Learned estimates of DFT results (not first-principles results).

Sr<sub>0.5</sub>Pb<sub>0.5</sub>GeO<sub>3</sub>/Sr<sub>0.5</sub>Pb<sub>0.5</sub>HfO<sub>3</sub> heterostructure, pseudomorphic on SrHfO<sub>3</sub>(001) | an ML model of a dielectric-dependent hybrid+SOC (remark: this method failed a lab check) | hole barrier from the first layer into the second: -0.12 eV
CaTa<sub>4</sub>O<sub>11</sub>(10-12) covered by LaPd<sub>3</sub>(100) | ML-r2SCAN+rVV10 with HSE06 band edges (remark: this method failed a lab check) | electron barrier: 1.10 eV
Bi<sub>3</sub>Sb on an a-Al<sub>2</sub>O<sub>3</sub> substrate | ML-r2SCAN (remark: a learned potential made the glass) | unrelaxed work of separation: 0.24 J/m²
In<sub>2</sub>SeTe<sub>6</sub> [No. 15] | ML-HSE06 | predicted band gap: 1.00 eV
Pb<sub>4</sub>ZrGe<sub>3</sub>O<sub>12</sub> [No. 107], Ge-site vacancy, growth conditions most conducive to defect formation | ML-r2SCAN with HSE06 band edges (remark: further charges may be stable) | formation energy with Fermi level in mid gap: 2.10 eV
3C-silver, Ti at infinite dilution | ML-r2SCAN | heat of solution from its element: 0.60 eV
AcCu<sub>3</sub> [No. 71] | ML-r2SCAN | plasma frequency: 4.28 eV
AlB<sub>2</sub>N<sub>2</sub>O<sub>2</sub>F<sub>11</sub> [No. 2] | ML-HSE06 | predicted band gap: 4.74 eV
Sr<sub>7</sub>Sc<sub>8</sub>CoAg<sub>8</sub>O<sub>24</sub> [No. 2] | ML-r2SCAN (remark: without LO-TO splitting) | highest zone-center phonon: 640 cm-1
WMoSe4 [Cmm2], F on Se's site | ML-HSE06 (remark: further charges may be stable) | transition level above valence band (+1/0): 0.68 eV
TcPdPt6 [Amm2] | ML-r2SCAN | plasma frequency: 4.08 eV
Al<sub>2</sub>AmBr<sub>8</sub> [No. 13] | ML-r2SCAN+rVV10 | bulk modulus: 12.3 GPa